{"formula": "orthorhombic ordered Mg2.5Zn0.5Sb2", "sg": "I212121", "case": "vacant Sb site", "xc": "ML-DD-RSH-CAM", "remark": "further charges may be stable", "trap depth Ec − Et (-/0) [eV]": 0.15}
{"formula": "monoclinic Ti6Rh2La", "sg": "C2/m", "xc": "ML-r2SCAN", "imaginary part of the interband dielectric function at 1.5 eV": 31.8}
{"formula": "hexagonal RaGa3Pd2", "sg": "P6/mmm", "xc": "ML-r2SCAN", "perceptual lightness L*": 82.8}
{"formula": "monoclinic RhAs2", "sg": "P21/c", "case": "substitutional C impurity at the As site", "xc": "ML-DD-RSH-CAM", "remark": "further charges may be stable", "trap depth Ec − Et (-/0) [eV]": 0.52}
{"formula": "KRb3P2Au2", "sg": "R-3m", "xc": "ML-HSE06", "predicted direct gap Eg,dir with spin-orbit coupling included [eV]": 1.65}
{"formula": "AlAs(100) with a CuBS2(101) overlayer", "xc": "ML-r2SCAN+rVV10 with HSE06 band edges", "CBO (CuBS2 − AlAs) [eV]": 0.51}
{"formula": "LiInMo3O8", "sg": "P3m1", "case": "In on Mo's site", "xc": "ML-HSE06", "remark": "further charges may be stable", "trap depth Ec − Et (-/0) [eV]": 0.65}
{"formula": "Ba4MnP4", "sg": "P42/nmc", "xc": "ML-r2SCAN+rVV10", "spin polarization at EF [%]": 98}